A fitted model's guesses for possibly hypothetical materials (not first-principles results).

ML-HSE06 run on La5O2NS4 [C2/m], Zr substitutional on La (remark: further charges may be stable) finished: (+/0) thermodynamic transition level above the valence band edge = 2.1 eV